Hg0.6875Mg0.3125Se0.1875Te0.8125/Cd0.6875Mg0.3125Te on CdTe(001); ML-HSE06 with spin–orbit coupling (remark: this method failed a lab check); CBO (Cd0.6875Mg0.3125Te − Hg0.6875Mg0.3125Se0.1875Te0.8125) 1.0 eV
In0.0625Al0.9375As0.6875Sb0.3125/InP heterojunction, strained to InP (001); ML-HSE06 with spin–orbit coupling (remark: this method failed a lab check); CBO (InP − In0.0625Al0.9375As0.6875Sb0.3125) -0.6 eV
In0.1875Ga0.8125As0.375Sb0.625/GaSb on GaSb(001); ML-HSE06 with spin–orbit coupling (remark: this method failed a lab check); CBO (GaSb − In0.1875Ga0.8125As0.375Sb0.625) 0.4 eV
In0.4375Ga0.5625As/In0.3125Ga0.6875As heterojunction, strained to GaAs (001); ML-HSE06 with spin–orbit coupling (remark: this method failed a lab check); CBO (In0.3125Ga0.6875As − In0.4375Ga0.5625As) 0.0 eV
AlAs0.4375Sb0.5625/Cd0.375Mg0.625S0.4375Se0.5625 heterojunction, strained to InP (001); ML-HSE06 with spin–orbit coupling (remark: this method failed a lab check); CBO (Cd0.375Mg0.625S0.4375Se0.5625 − AlAs0.4375Sb0.5625) -0.5 eV
In0.5Ga0.5As/In0.0625Al0.25Ga0.6875As0.4375Sb0.5625 heterojunction, strained to In0.215Ga0.785As (001); ML-HSE06 with spin–orbit coupling (remark: this method failed a lab check); CBO (In0.0625Al0.25Ga0.6875As0.4375Sb0.5625 − In0.5Ga0.5As) 0.7 eV
In0.875Ga0.125As/In0.8125Al0.1875As0.6875Sb0.3125 heterojunction, strained to InAs (001); ML-HSE06 with spin–orbit coupling (remark: this method failed a lab check); CBO (In0.8125Al0.1875As0.6875Sb0.3125 − In0.875Ga0.125As) 0.3 eV
Zn0.5625Cd0.4375S0.625Te0.375/Hg0.5625Mg0.4375S heterojunction, strained to InP (001); ML-HSE06 with spin–orbit coupling (remark: this method failed a lab check); CBO (Hg0.5625Mg0.4375S − Zn0.5625Cd0.4375S0.625Te0.375) -0.7 eV
Al0.8125Ga0.1875Sb/AlP0.25Sb0.75 heterojunction, strained to MgS0.625Te0.375 (110); ML-HSE06 with spin–orbit coupling (remark: this method failed a lab check); CBO (AlP0.25Sb0.75 − Al0.8125Ga0.1875Sb) -0.1 eV
In0.125Al0.875N/In0.3125Al0.1875Ga0.5N heterojunction, strained to AlN (10−10); ML-HSE06 with spin–orbit coupling (remark: this method failed a lab check); CBO (In0.3125Al0.1875Ga0.5N − In0.125Al0.875N) -1.1 eV
GaAs/Zn0.875Mg0.125Se0.75Te0.25 heterojunction, strained to InP (001); ML-HSE06 with spin–orbit coupling (remark: this method failed a lab check); CBO (Zn0.875Mg0.125Se0.75Te0.25 − GaAs) 0.5 eV
Si/Si0.78125Ge0.21875 on Si0.90625Ge0.09375(001); ML-HSE06 with spin–orbit coupling (remark: this method failed a lab check); CBO (Si0.78125Ge0.21875 − Si) 0.1 eV
AlAs0.5625P0.4375/GaAs0.5625P0.4375 heterojunction, strained to GaAs (001); ML-HSE06 with spin–orbit coupling (remark: this method failed a lab check); CBO (GaAs0.5625P0.4375 − AlAs0.5625P0.4375) 0.4 eV
CdS/In0.375Al0.625As heterojunction, strained to GaSb (001); ML-HSE06 with spin–orbit coupling (remark: this method failed a lab check); CBO (In0.375Al0.625As − CdS) 0.5 eV
In0.3125Ga0.6875As0.8125Sb0.1875/Cd0.125Mg0.875Se heterojunction, strained to GaAs (001); ML-HSE06 with spin–orbit coupling (remark: this method failed a lab check); CBO (Cd0.125Mg0.875Se − In0.3125Ga0.6875As0.8125Sb0.1875) 0.5 eV
In0.1875Al0.8125As0.75P0.25/GaAs0.8125P0.1875 heterojunction, strained to GaAs (001); ML-HSE06 with spin–orbit coupling (remark: this method failed a lab check); CBO (GaAs0.8125P0.1875 − In0.1875Al0.8125As0.75P0.25) 0.0 eV
In0.625Ga0.375Sb0.375P0.625/Cd0.125Mg0.875Se heterojunction, strained to InP (001); ML-HSE06 with spin–orbit coupling (remark: this method failed a lab check); CBO (Cd0.125Mg0.875Se − In0.625Ga0.375Sb0.375P0.625) 0.5 eV
In0.5625Ga0.4375As/AlAs heterojunction, strained to GaAs (001); ML-HSE06 with spin–orbit coupling (remark: this method failed a lab check); CBO (AlAs − In0.5625Ga0.4375As) 0.5 eV
In0.0625Al0.6875Ga0.25As0.75Sb0.25/Hg0.5Zn0.5Se on InP(001); ML-HSE06 with spin–orbit coupling (remark: this method failed a lab check); CBO (Hg0.5Zn0.5Se − In0.0625Al0.6875Ga0.25As0.75Sb0.25) -1.2 eV
Zn0.125Cd0.1875Mg0.6875S/GaAs on InP(001); ML-HSE06 with spin–orbit coupling (remark: this method failed a lab check); CBO (GaAs − Zn0.125Cd0.1875Mg0.6875S) -0.5 eV
AlSb/In0.9375Al0.0625As on InP(110); ML-HSE06 with spin–orbit coupling (remark: this method failed a lab check); CBO (In0.9375Al0.0625As − AlSb) -0.7 eV
Si0.75Ge0.25/Si heterojunction, strained to Si0.96875Ge0.03125 (001); ML-HSE06 with spin–orbit coupling (remark: this method failed a lab check); CBO (Si − Si0.75Ge0.25) -0.1 eV
Mg0.1875Cd0.8125O/Zn0.25Mg0.75Te heterojunction, strained to Zn0.5Cd0.5Te (001); ML-HSE06 with spin–orbit coupling (remark: this method failed a lab check); CBO (Zn0.25Mg0.75Te − Mg0.1875Cd0.8125O) 1.7 eV
MgS0.1875Se0.8125/InAs0.625P0.375 heterojunction, strained to InAs (001); ML-HSE06 with spin–orbit coupling (remark: this method failed a lab check); CBO (InAs0.625P0.375 − MgS0.1875Se0.8125) -1.2 eV
AlAs0.9375P0.0625/In0.0625Al0.9375P heterojunction, strained to InAs (001); ML-HSE06 with spin–orbit coupling (remark: this method failed a lab check); CBO (In0.0625Al0.9375P − AlAs0.9375P0.0625) -0.2 eV
Si0.8125Ge0.1875/Si heterojunction, strained to GaAs (001); ML-HSE06 with spin–orbit coupling (remark: this method failed a lab check); CBO (Si − Si0.8125Ge0.1875) -0.1 eV
Al0.375Ga0.625P/In0.3125Ga0.6875P0.875Sb0.125 heterojunction, strained to GaAs (001); ML-HSE06 with spin–orbit coupling (remark: this method failed a lab check); CBO (In0.3125Ga0.6875P0.875Sb0.125 − Al0.375Ga0.625P) 0.3 eV
In0.625Al0.375As0.75P0.25/In0.6875Al0.1875Ga0.125As0.75Sb0.25 heterojunction, strained to GaAs0.1875Sb0.8125 (001); ML-HSE06 with spin–orbit coupling (remark: this method failed a lab check); CBO (In0.6875Al0.1875Ga0.125As0.75Sb0.25 − In0.625Al0.375As0.75P0.25) -0.3 eV
Al0.375Ga0.625N/In0.0625Al0.8125Ga0.125N heterojunction, strained to GaN (10−10); ML-HSE06 with spin–orbit coupling (remark: this method failed a lab check); CBO (In0.0625Al0.8125Ga0.125N − Al0.375Ga0.625N) 0.3 eV
GaAs0.1875Sb0.8125/In0.6875Al0.3125As0.1875Sb0.8125 heterojunction, strained to GaSb (001); ML-HSE06 with spin–orbit coupling (remark: this method failed a lab check); CBO (In0.6875Al0.3125As0.1875Sb0.8125 − GaAs0.1875Sb0.8125) 0.2 eV
Al0.6875Ga0.3125As/MgS heterojunction, strained to InP (001); ML-HSE06 with spin–orbit coupling (remark: this method failed a lab check); CBO (MgS − Al0.6875Ga0.3125As) 0.3 eV
In0.875Ga0.125As/In0.5625Al0.4375As0.75P0.25 heterojunction, strained to GaAs (001); ML-HSE06 with spin–orbit coupling (remark: this method failed a lab check); CBO (In0.5625Al0.4375As0.75P0.25 − In0.875Ga0.125As) 0.7 eV